# Learned estimates of DFT results for real and hypothetical materials (not calculations)

At the ML-r2SCAN+rVV10 level, the (11-22) surface of Ce3TiSb5 (space group P63/mcm) shows a surface energy of 0.94 J/m2. At the ML-r2SCAN+D4 level, Y2Sb6Te7Se5 (space group P4/mnc) shows a bulk modulus of 31.7 GPa. According to ML-r2SCAN+rVV10, the (110) surface of SrSiP2 (space group I-42d) has an ionization energy of 4.23 eV. According to ML-r2SCAN, tetragonal Zr3GaFe3O12 (space group P-4) has a mean lattice thermal conductivity with one isotope of each element at 300 K by the Boltzmann equation in r2SCAN of 3.7 W/(m K). At the ML-r2SCAN level, Ni12IrGe3 (space group P4/mmm) shows a bulk modulus of 220 GPa. According to ML-r2SCAN, the (112) surface of triclinic Tb4Ge3O12 (space group P-1) (remark: 4f levels left out) has an ionization energy of 6.64 eV. According to ML-r2SCAN+rVV10, bilayer ScPS4 (remark: this method failed a lab check) has a work of separation of 0.229 J/m². At the ML-HSE06+SOC level, Ge0.65625Si0.34375/Ge0.84375Si0.15625, (001) orientation, at the in-plane lattice constant of Si0.25Ge0.75 (remark: this method failed a lab check) shows an electron barrier from the first layer into the second of 0.16 eV. According to ML-r2SCAN, the (21-31) surface of Mg6GaSi2 (space group P-62m) has a surface energy of 0.85 J/m2. According to ML-r2SCAN+rVV10 with HSE06 band edges, interstitial bismuth in rhombohedral Bi3AsSeS5 (space group R3m) (remark: further charges may be stable) has a transition level above valence band (+1/0) of 1.14 eV. At the ML-r2SCAN with HSE06 band edges level, a nitrogen-site vacancy in monoclinic Pb2NbN2(SeN3)2Cl (space group P21) (in the growth limit that most favours this defect) (remark: further charges may be stable) shows a formation energy with Fermi level in mid gap of 1.18 eV. According to ML-r2SCAN, the (01-12) surface of K3AgW2O8 (space group R-3m) has an ionization energy of 4.78 eV. At the ML model of a dielectric-dependent hybrid+SOC level, β-Al0.25In0.5Ga1.25O3/β-Ga2O3 on β-Ga2O3(001) (remark: this method failed a lab check) shows an electron barrier from the first layer into the second of 0.20 eV. According to ML-r2SCAN, a neutral O vacancy in Cs2BaV2O7 (space group Pm) (O-rich) has a formation energy of 4.63 eV. At the ML-r2SCAN level, Ba6Nd14NpSe7O22 (space group P-3m1) shows a mean electron effective mass of 5.1 m_e. At the ML-r2SCAN+rVV10 level, CsVGaPSe3 (space group Pmn21) shows a mean linear thermal expansion at 300 K of 19.4 ppm/K. At the ML-r2SCAN+U level, MnPO4 (space group C2/c) (at 300 K) shows an isotopically pure lattice thermal conductivity of 10.3 W/(m K). According to ML-PBEsol, tetragonal LiBaSi2O2 (space group P4/mmm) has a phonon-limited resistivity at 300 K of 22.6 μΩ cm. According to ML-r2SCAN+rVV10 with HSE06 band edges, a cesium-site vacancy in tetragonal C6H4CsBrO3 (space group I41md) (remark: further charges may be stable) has a transition level above valence band (0/-1) of 1.43 eV. According to ML-r2SCAN+rVV10, amorphous B30O58H12 at 2.559 g/cm³ (remark: a learned potential made the glass) has a formation energy of -1.88 eV/atom. According to ML-r2SCAN, the (001) surface of monoclinic Sc8Co2Ru (space group C2/m) has a work function of 2.99 eV. According to ML-r2SCAN, (Ba,La)O_x-inserted amorphous SiO2/HfO2 (inserted cations: 75% Ba, 25% La) (remark: a learned potential made the glass; this method failed a lab check; the HfO2 is largely crystalline) has a threshold shift of -1.213 V. At the ML-r2SCAN+rVV10 level, bilayer Li3TeO3(OH) (remark: this method failed a lab check) shows a work of separation of 0.290 J/m². At the ML-r2SCAN level, Mn3Ni deposited on ZrO2 (remark: a learned potential made the glass) shows a unrelaxed work of separation of 2.56 J/m².